Estimated by a model fitted to DFT

Calculations on I4/mmm TiGa3(112) on I41/a CaWO4(001) with ML-r2SCAN+rVV10 (remark: this method failed a lab check: work of separation) yield a work of interfacial separation of 0.96 J/m².
Calculations on rhombohedral LaCuO2(01-12) with a cubic Cu3Au(100) overlayer with ML-r2SCAN+rVV10 (remark: this method failed a lab check: work of separation) yield a work of interfacial separation of 1.27 J/m².
With ML-r2SCAN+rVV10, we obtain for trigonal SrZn2P2(10-11) with an α-Ti3SiC2(0001) overlayer (remark: this method failed a lab check: work of separation) a work of interfacial separation of 2.2 J/m².
With ML-r2SCAN+rVV10, we obtain for tetragonal SnO(001) with a hexagonal InGaO3(11-20) overlayer a work of interfacial separation of 0.54 J/m².
With ML-r2SCAN+rVV10, we obtain for Pnma HfSi(210) on Pcca BiGaO3(100) (remark: this method failed a lab check: work of separation) a work of interfacial separation of 1.93 J/m².
Calculations on Pnnm CaCl2(100) on Fm-3m NaBr(100) with ML-r2SCAN+rVV10 yield a work of interfacial separation of 0.32 J/m².
With ML-r2SCAN+rVV10, we obtain for P63/mmc Ti3AlC2(0001) on Im-3m Cr(111) a work of interfacial separation of 3.25 J/m².
Calculations on orthorhombic Ag2O3(010) with a cubic ScB12(100) overlayer with ML-r2SCAN+rVV10 (remark: this method failed a lab check: work of separation) yield a work of interfacial separation of 6.91 J/m².
With ML-r2SCAN+rVV10, we obtain for cubic ScAl3(110) with a Pu2C3-type Y2C3(110) overlayer a work of interfacial separation of 2.36 J/m².
With ML-r2SCAN+rVV10, we obtain for α-Ta(110) with an orthorhombic HfTe5(010) overlayer a work of interfacial separation of 1.97 J/m².
Calculations on rhombohedral Ca2AsI(0001) with a cubic Si(111) overlayer with ML-r2SCAN+rVV10 yield a work of interfacial separation of 0.69 J/m².
Calculations on orthorhombic ZnSb(100) with a tetragonal Co2B(101) overlayer with ML-r2SCAN+rVV10 (remark: this method failed a lab check: work of separation) yield a work of interfacial separation of 2.25 J/m².
With ML-r2SCAN+rVV10, we obtain for cubic CoSi2(110) with an orthorhombic Co2Si(100) overlayer a work of interfacial separation of 4.39 J/m².
Calculations on tetragonal Pt3Ge(101) with an α-Al(111) overlayer with ML-r2SCAN+rVV10 yield a work of interfacial separation of 3.64 J/m².
With ML-r2SCAN+rVV10, we obtain for tetragonal LaOBr(001) with a face-centered cubic Ni(100) overlayer (remark: this method failed a lab check: work of separation) a work of interfacial separation of 0.69 J/m².
With ML-r2SCAN+rVV10, we obtain for monoclinic Ni3Sn4(20-1) with a bcc Nb(111) overlayer a work of interfacial separation of 3.56 J/m².
With ML-r2SCAN+rVV10, we obtain for trigonal GeO2(10-11) with a fcc Pd(110) overlayer (remark: this method failed a lab check: work of separation) a work of interfacial separation of 1.93 J/m².
Calculations on Pnma NiSi(001) on Fm-3m Rb2Te(110) with ML-r2SCAN+rVV10 (remark: this method failed a lab check: work of separation) yield a work of interfacial separation of 0.76 J/m².
Calculations on rhombohedral Zr3O(0001) with a cubic YH2(111) overlayer with ML-r2SCAN+rVV10 yield a work of interfacial separation of 2.11 J/m².
Calculations on cubic CdS(110) with a bcc Nb(100) overlayer with ML-r2SCAN+rVV10 (remark: this method failed a lab check: work of separation) yield a work of interfacial separation of 2.33 J/m².
Calculations on Pnma NiGe(001) on Pmmn Cu3Ge(001) with ML-r2SCAN+rVV10 yield a work of interfacial separation of 2.29 J/m².
Calculations on Fm-3m Ni(100) on P63/mcm Hf5Si3(10-10) with ML-r2SCAN+rVV10 yield a work of interfacial separation of 4.86 J/m².
Calculations on emplectite BiCuS2(001) with a cubic MgAg(110) overlayer with ML-r2SCAN+rVV10 (remark: this method failed a lab check: work of separation) yield a work of interfacial separation of 1.17 J/m².
With ML-r2SCAN+rVV10, we obtain for cubic CdTe(110) with a hexagonal VP(10-10) overlayer (remark: this method failed a lab check: work of separation) a work of interfacial separation of 0.54 J/m².
Calculations on cubic RuGe(100) with a rhombohedral InBO3(10-14) overlayer with ML-r2SCAN+rVV10 yield a work of interfacial separation of 0.88 J/m².
Calculations on Pnma SrRuO3(010) on Fm-3m InTe(100) with ML-r2SCAN+rVV10 yield a work of interfacial separation of 1.24 J/m².
With ML-r2SCAN+rVV10, we obtain for R-3 MgTiO3(0001) on Pnma ScAlO3(110) a work of interfacial separation of 2.21 J/m².
With ML-r2SCAN+rVV10, we obtain for L21 Co2FeAl(110) with a fcc Au(100) overlayer a work of interfacial separation of 3.35 J/m².
Calculations on wurtz-stannite Cu2MgSiS4(110) with a cubic VH2(111) overlayer with ML-r2SCAN+rVV10 (remark: this method failed a lab check: work of separation) yield a work of interfacial separation of 0.41 J/m².
Calculations on Pnma LaScO3(001) on Fddd Ag2SeO4(011) with ML-r2SCAN+rVV10 yield a work of interfacial separation of 1.52 J/m².
Calculations on P63/mmc Zr(0001) on P-3m1 CaMg2Sb2(0001) with ML-r2SCAN+rVV10 (remark: this method failed a lab check: work of separation) yield a work of interfacial separation of 1.64 J/m².
Calculations on rhombohedral NaInSe2(01-12) with an orthorhombic KAuO2(001) overlayer with ML-r2SCAN+rVV10 yield a work of interfacial separation of 0.28 J/m².